Learned estimates of DFT results.

[ML-r²SCAN] Ru5AuZn4 [P4/mmm, No. 123]: plasma frequency ω_p = 5.23 eV
[ML-r²SCAN] SrAuAg3 [I4mm, No. 107]: plasma frequency ω_p = 5.16 eV
[ML-r²SCAN] Zr6NiRu5 [Immm, No. 71]: plasma frequency ω_p = 3.71 eV
[ML-r²SCAN] PdIn3Sn [C2/m, No. 12]: plasma frequency ω_p = 5.49 eV
[ML-r2SCAN, from the Fermi surface] MgCu8In3 [P3m1]: average plasma frequency ω_p = 5.63 eV
[ML-r²SCAN] Ba3Pd4As4 [Immm, No. 71]: plasma frequency ω_p = 3.06 eV
[ML-r2SCAN, from the Fermi surface] ScCu2 [Cmcm, No. 63]: average plasma frequency ω_p = 4.51 eV
[ML-r²SCAN] Cu8Ni15Pd15Au2 [P3m1, No. 156]: plasma frequency ω_p = 4.67 eV
[ML-r²SCAN] AgGa8Al2 [P4/mmm, No. 123]: plasma frequency ω_p = 8.53 eV
[ML-r2SCAN, from the Fermi surface] SrPd2In3 [Pnnm, No. 58]: average plasma frequency ω_p = 4.13 eV
[ML-r²SCAN] Y2Co3In [Fmmm, No. 69]: plasma frequency ω_p = 2.33 eV
[ML-r²SCAN] La3Ag9Sn2 [Immm]: plasma frequency ω_p = 3.08 eV
[ML-r²SCAN] MgCrB4 [P6/mmm, No. 191]: plasma frequency ω_p = 3.19 eV
[ML-r²SCAN] K4YTa2O12 [R-3m]: plasma frequency ω_p = 0.84 eV
[ML-r²SCAN] Ba2Ni2Al [C2/c, No. 15]: plasma frequency ω_p = 2.25 eV
[ML-r²SCAN] Zr4Sc4Al2GeN4 [P3m1, No. 156]: plasma frequency ω_p = 3.21 eV